ML-r2SCAN gives TlGdSe2 (Fd-3m, cubic) a B0 of 44.2 GPa. ML-r2SCAN gives Ba3CaIr2Au2N2 (F-43m) a B0 of 75 GPa. ML-r2SCAN+U gives NiIrO4 (P-421m, tetragonal) a B0 of 209 GPa. ML-r2SCAN predicts that La3Au3Zn8 (C2/m, monoclinic) has a B0 of 80 GPa.